Surrogate-model predictions

| compound | space group | case | functional | remark | result |
|---|---|---|---|---|---|
| rhombohedral perovskite LAO | - | defect pair of the H interstitial and a Cu-for-La substitution (Hᵢ–Cu_La) | surrogate HSE06 | - | binding energy for (Cu_La-Hᵢ)⁰ formed from Cu_La⁻ + Hᵢ⁺ (positive if bound) 1.16 eV |
| zinc-blende GaP | F-43m | Be on Ga's site next to a vacancy of Ga | surrogate HSE06 | - | binding energy for (Be_Ga-V_Ga)⁴⁻ formed from Be_Ga⁻ + V_Ga³⁻ (positive if bound) -1.04 eV |
| h-boron nitride | - | defect pair of a Si-for-B substitution and a P-for-N substitution (Si_B–P_N) | estimated HSE06 | shallow levels aren't counted | transition level ε(0/-) measured from the VBM 3.48 eV |
| hexagonal TaN (tantalum mononitride) | P6̄m2 | migration of the Mg_N–V_N pair, WC-type | estimated r²SCAN | - | migration barrier 4.66 eV |
| 4H-SiC | P63mc | P on Si's site next to Se on C's site | ML-HSE06 | shallow levels aren't counted | transition level ε(0/-) measured from the VBM 3.13 eV |
| alpha-Al2O3 | R-3c | Fe on Al's site next to interstitial H | surrogate HSE06 | - | binding energy for Fermi energy at the conduction band edge (positive if bound) -0.2 eV |
| C-type yttria | - | defect pair of a Zr-for-Y substitution and a C-for-O substitution (Zr_Y–C_O) | ML-HSE06 | - | binding energy for (C_O-Zr_Y)⁵⁺ formed from C_O⁴⁺ + Zr_Y⁺ (positive if bound) -0.57 eV |
| tetragonal GeO₂ (germania) | P4₂/mnm | migration of the In_Ge–V_Ge pair, rutile, q=-5 | ML-estimated r²SCAN | - | migration barrier 2.45 eV |
| ZrSiO4 | I41/amd | Mo on Si's site next to interstitial Fe | ML-HSE06 | - | binding energy for neutral defects (positive if bound) 0.81 eV |
| CuAu-I ordered InGaAs₂ | P4̄m2 | defect pair of a Hf-for-Ga substitution and a F-for-As substitution (Hf_Ga–F_As), ordered arrangement of the alloy atoms | ML-estimated HSE06 | - | binding energy for neutral defects (positive if bound) 0.77 eV |
| w-aluminum nitride | - | defect pair of a Ta-for-Al substitution and a Li-for-Al substitution (Ta_Al–Li_Al) | ML-HSE06 | shallow levels aren't counted | transition level ε(2+/+) measured from the VBM 0.18 eV |
| silicon-I | - | defect pair of the Ni interstitial and a substitutional Ag dopant (Niᵢ–Ag_Si) | surrogate HSE06 | - | binding energy for Fermi energy at the valence band edge (positive if bound) 0.84 eV |